Calculated results with some random noise added

approximate HSE06 predicts that a single Zr atom replacing Hf in the first coordination shell of a single Li interstitial in monoclinic HfO2 (remark: some electrons of Zr_Hf–Li_i(0) may be the host's own) has an energy released by the reaction Zr_Hf(0) + Li_i(0) → Zr_Hf–Li_i(0) of 0.62 eV.